# Surrogate-model predictions for materials that may not exist (not calculations)

Calculations on the (101) surface of BaCrO4 in I41/amd (from the bulk band edges) with ML-r2SCAN meta-GGA yield an electron affinity χ of 2.79 eV.
Calculations on a (010)-oriented surface of Ca$_2$V$_2$O$_7$(O$_2$) in C2/c (from the bulk band edges) with ML-HSE06 hybrid DFT yield an electron affinity χ of 3.61 eV.
Calculations on a (101)-oriented surface of hafnium rhenium palladium antimonide HfRe$_2$Pd$_4$Sb$_4$ in I-42m (from the bulk band edges) with ML-r2SCAN meta-GGA yield an electron affinity χ of 4.00 eV.
Calculations on a (101)-oriented surface of sodium beryllium sulfide Na$_2$BeS$_2$ in Ibam (from the bulk band edges) with ML-HSE06 hybrid DFT yield an electron affinity χ of 0.78 eV.
Calculations on the (10-14) surface of BaMnGaF7 in R3 (from the bulk band edges) with ML-r2SCAN+U yield an electron affinity χ of 2.36 eV.
With ML-r2SCAN meta-GGA, we obtain for a (211)-oriented surface of rubidium lithium bismuth fluoride Rb$_2$LiBiF$_6$ in Fm-3m (from the bulk band edges) an electron affinity χ of 0.54 eV.
Calculations on a NH$_4$MgPO$_4$(110) slab in Pna2$_1$ (from the bulk band edges) with ML-r2SCAN meta-GGA yield an electron affinity χ of 0.77 eV.
Calculations on an ordered MoSe$_{0.5}$S$_{1.5}$(201) slab in C2/m (from the bulk band edges) with ML-r2SCAN+rVV10 yield an electron affinity χ of 4.60 eV.
Calculations on a (110)-oriented surface of magnesium scandium gallium oxide MgSc$_2$Ga$_2$O$_7$ in Pm (from the bulk band edges) with ML-r2SCAN meta-GGA yield an electron affinity χ of 2.48 eV.
Calculations on a Zn$_4$SiN$_4$(010) slab in Pc (from the bulk band edges) with ML-r2SCAN meta-GGA yield an electron affinity χ of 3.47 eV.
With ML-r2SCAN+U, we obtain for a (10-11)-oriented surface of lanthanum indium iridium oxide La$_2$InIrO$_6$ in R-3 (from the bulk band edges) an electron affinity χ of 1.77 eV.
Calculations on the (21-30) surface of Ba3ZrO5 in P63/mmc (from the bulk band edges) with ML-r2SCAN meta-GGA yield an electron affinity χ of 0.31 eV.